Estimates from a network trained on simulations for materials that may not exist (not simulated directly)

- amorphous Ni0.56Ti0.23Zr0.16Nb0.05: ML-r²SCAN (remark: a learned potential made the glass; the modulus is about 15% above a fully relaxed glass's) Young's modulus 107 GPa
- BeLa in contact with amorphous ZrO2: ML-r²SCAN (remark: a learned potential made the glass; this method failed a lab check) effective work function 3.57 eV
- AlLa2O9RbSi3Te2 [Cm]: ML-r2SCAN+rVV10 electron effective mass 1.48 m_e
- amorphous B0.87Al0.13O1.5: ML-r²SCAN (remark: a learned potential made the glass) static dielectric constant 3.81
- BaFeGaO4 [Imma], (110) surface: an ML model of the study of adsorption in HSE06 (starting from r2SCAN's structures) adsorption energy of OH by HSE06 0.60 eV
- Al8Ca3La [Pmna]: ML-r²SCAN bulk modulus 60 GPa
- BiGaO3(010)/ZnSiAs2(100) junction: ML-r2SCAN+rVV10 with HSE06 band edges valence offset (film less substrate) -0.99 eV
- Cd3Ta in contact with amorphous Al2O3: ML-r²SCAN (remark: a learned potential made the glass) unrelaxed work of separation 0.67 J/m²